Calculated results with some random noise added

| compound | space group | case | functional | remark | result |
|---|---|---|---|---|---|
| zinc-blende ZnTe | - | diffusion of Zn-site Ti via Zn vacancies, neutral | approximate r2SCAN | - | migration barrier for 3D diffusion 1 eV |
| wurtzite gallium nitride | - | diffusion of Ga-site Be via Ga vacancies, -4 charge state | approximate r2SCAN | The guest and the vacancy have formal charges of one sign, so they may repel, and be kept together only by the definition | migration energy in the (0 0 1) plane 1.78 eV |
| cubic boron nitride | No. 216 | C_B–S_N center | approximate HSE06 | C_B–S_N(0) can rearrange into a lower defect; C_B–S_N can rearrange into a lower defect | binding energy ((C_B-S_N)^0 from C_B^-1 + S_N^+1, energy released on pairing) 2.23 eV |
| polar orthorhombic hafnium oxide | - | migration of the Ag interstitial, neutral, unpaired electrons: 1 | approximate HSE06 | - | E_m along [0 0 1] 1.09 eV |
| alpha-Al2O3 | R-3c | Ca on Al's site next to La on Al's site | approximate HSE06 | - | binding energy ((Ca_Al-La_Al)^-1 from Ca_Al^-1 + La_Al^0, energy released on pairing) 0.05 eV |
| zinc-blende indium phosphide | - | O_P–Sn_In center | approximate HSE06 | - | binding energy (neutral pair from neutral constituents, energy released on pairing) 1.19 eV |
| Ga2O3 | C2/m | Mg migration by the interstitial mechanism, β-phase, charge +2 | approximate HSE06 | - | E_m along [0 1 0] 0.91 eV |
| hexagonal lanthanum oxide | - | Ge_La–Ge_La center | approximate HSE06 | some electrons of Ge_La–Ge_La(-4) may be the host's own; Ge_La–Ge_La(-4) may not be converged; the host may rearrange around Ge_La–Ge_La(-4) | transition level ε(−2/−4) measured from the VBM 4.69 eV |
| 4H-SiC | P63mc | S on C's site next to interstitial C | approximate HSE06 | S_C–C_i(0) has rearranged away from the named sites | binding energy ((S_C-C_i)^0 from S_C^+1 + C_i^-1, energy released on pairing) 2.99 eV |
| fcc gold | - | diffusion of Au-site Ge via Au vacancies | approximate r2SCAN | - | migration barrier for 3D diffusion 0.07 eV |
| antiferrodistortive strontium titanate | - | H_i–H_i center | approximate HSE06 | sensitive to the host's soft mode; the perfect host can distort, which the reference lacks | binding energy (Fermi level at the host's own trapped hole's level, energy released on pairing) -0.21 eV |
| orthorhombic disilicon dinitride oxide | - | migration of the Fe interstitial, neutral, unpaired electrons: 2 | approximate HSE06 | - | E_m along [0 0 1] 0.68 eV |
| α-quartz silica | No. 154 | C_O–Zr_Si center | approximate HSE06 | C_O–Zr_Si(+3) has rearranged away from the named sites; C_O–Zr_Si(+3) may not be converged; C_O–Zr_Si(+2) may not be converged | transition level ε(+3/+2) measured from the VBM 0.85 eV |
| cubic scandium oxide | No. 206 | Zr_Sc–Va_Sc center | approximate HSE06 | the host may rearrange around Zr_Sc–v_Sc(+1) | binding energy ((Zr_Sc-Va_Sc)^+1 from Zr_Sc^+1 + Va_Sc^0, energy released on pairing) 0.42 eV |
| bixbyite indium oxide | No. 206 | C_O–Ga_In center | approximate HSE06 | C_O–Ga_In(+6) may not be converged | transition level ε(+6/+4) measured from the VBM 1.17 eV |
| alpha-calcium fluoride | - | La_Ca–Y_Ca center | approximate HSE06 | the host may rearrange around La_Ca–Y_Ca(-1); the host may rearrange around La_Ca–Y_Ca(-2); at or just beyond a band edge in HSE06 | transition level ε(−1/−2) measured from the VBM 9.45 eV |
| wurtzite BeO | P63mc | vacancy of Be next to a vacancy of Be | approximate HSE06 | v_Be–v_Be(-3) may not be converged; v_Be–v_Be can rearrange into a lower defect | transition level ε(−2/−3) measured from the VBM 3.52 eV |
| diamond cubic silicon | - | Bi_Si–Va_Si center | approximate HSE06 | - | transition level ε(0/−1) measured from the VBM 1.33 eV |
| zinc-blende gallium arsenide | - | Be_Ga–H_i center | approximate HSE06 | at or just beyond a band edge in HSE06 | transition level ε(0/−2) measured down from the CBM -0.13 eV |
| monoclinic zirconia | - | Al_Zr–Mg_Zr center | approximate HSE06 | the host may rearrange around Al_Zr–Mg_Zr(0) | binding energy (neutral pair from neutral constituents, energy released on pairing) 1.61 eV |
| fcc silver | - | migration of the B interstitial | approximate r2SCAN | - | migration barrier for 3D diffusion 0.96 eV |
| diamond-cubic carbon | - | migration of the Sb interstitial, +1 charge state, unpaired electrons: 2 | approximate r2SCAN | The final single points moved r2SCAN's barrier by +0.16 eV, so it depends on the k-points, or on which electronic state a run finds; If the spin changes on the way, to 0 unpaired electrons, the barrier in r2SCAN could be as low as 5.20 eV; If the spin changes on the way, to 0 unpaired electrons, the barrier in HSE06 could be as low as 5.27 eV | migration barrier for 3D diffusion 6.31 eV |
| wurtzite aluminum nitride | No. 186 | C_N–Mg_Al center | approximate HSE06 | - | transition level ε(−1/−2) measured from the VBM 3.41 eV |
| fcc iridium | - | diffusion of Ir-site Sn via Ir vacancies | approximate r2SCAN | - | migration barrier for 3D diffusion 3.14 eV |